CaO(100) (Fm-3m) with a WSi2(110) (I4/mmm) overlayer by ML-r²SCAN+rVV10 with HSE06 band edges (remark: this method failed a lab check) → electron barrier 2.16 eV
Sc2O2S(0001) (P6_3/mmc) with a TiN(100) (Fm-3m) overlayer by ML-r²SCAN+rVV10 with HSE06 band edges (remark: this method failed a lab check) → electron barrier 0.49 eV
C2/m CuAl(001) on Cmcm KCuO2(010) by ML-r²SCAN+rVV10 with HSE06 band edges (remark: this method failed a lab check) → electron barrier 0.55 eV
BN(0001) (P6_3/mmc) with an Ag(100) (Fm-3m) overlayer by ML-r²SCAN+rVV10 with HSE06 band edges (remark: this method failed a lab check) → electron barrier 2.33 eV